Estimates, from a fitted model

Table. ML-estimated energy gap [electronvolts].
LaCrO2.9S0.1 | 2.7
B1.97Si0.03S3 (C2/m, monoclinic) | 2.7
PbS0.02Se0.98 | 0.23
Ge0.94Cu0.06O2 | 4.0
Ba0.91Sn0.09Nb2O6 | 3.4
Ge0.85Sn0.15S | 1.5
Ga3Na2GeAs3Se9 | 2.0
Ba3ZrS5 | 2.2
CuTi0.7Sn1.3S4 | 0.60
K1.7Tl0.3Cd3Te4 | 1.9
Ba2Na0.012Hf0.588P2 | 0.9
Ga0.8Sb1.2Se0.3 | 0.59
NaSb(SeO4)2 | 3.9
EuLa2O4 | 2.3
AgI2.9O8Cl0.1 | 3.0
AgSbSe0.8O0.6Ge0.12Te0.48 (Fm-3m, cubic) | 0.78
K5CsN2O4 | 2.1
Fe3In2BaCs2Se8 | 1.3
HfAs2H4O9 | 5.2
Ge0.97Si0.03O2 | 4.9
Cu8Tl6Ge7Se6S15 | 1.7
MoTiLi4Se6 | 0.8
Te2AgP2O10 | 3.4
iodine(I) fluoride | 2.2
InSb0.6P0.4 (F-43m, cubic) | 0.39
Ag3SI0.82Br0.18 | 1.0
Bi0.04Mg3Sb1.96 (P-3m1, trigonal) | 0.71
P0.9As0.1 | 0.39
Mg2Ge2AsSb3 | 0.9
K0.8Na0.2SrCO3F (P-6m2, hexagonal) | 6.4
Li0.5Mn0.38GeS4Pb1.37 | 1.9
MgSiNb2O8 | 4.4